Estimates, from a fitted model

For each compound: ML-estimated Poisson's ratio; ML-estimated bulk modulus [gigapascals]; ML-estimated atomic volume Ω [Å³]; ML-estimated highest optical phonon frequency [cm⁻¹]
VTlAg₂ is 0.38, 87, 18.09, 176
Zr3Te2 (P4/mbm) is 0.24, 49.9, 24.7, 218
Hf₃Si₃Co₂ is 0.24, 172, 15.17, 449
Zr₂Ru₂O₇ is 0.32, 227, 11.14, 714
hexagonal VGe₂ (vanadium digermanide) (P6₂22, No. 180) is 0.18, 135, 14.87, 285
Ba₀.₉₂Ni₄Sb₇.₀₁Sn₄.₉₉ is 0.27, 85, 23.2, 212
Zr₀.₆₄₈Hf₀.₁₆₂O₂ is 0.30, 186, 11.68, 795
SrSm₂Ga₂O₇ is 0.27, 159, 12.46, 704
LuBr₃ (lutetium bromide) is 0.28, 17.7, 33.2, 209
ZnHfNi2Sb2 is 0.28, 105, 18.18, 232
SnGe₃Te₃.₆O₀.₄ is 0.28, 33.3, 27.8, 272
YbTa₇O₁₉ is 0.38, 191, 12.34, 954
Er2Co2Sn2Pd18Sb3 is 0.35, 153, 16.17, 224
Li₉Sc₃Si₇O₂₃ is 0.24, 99, 10.78, 1032
Cd₀.₈₁Mg₀.₁₉O is 0.33, 148, 12.35, 428
KCr₃H₁₂O₂ is 0.24, 19.9, 10.28, 2398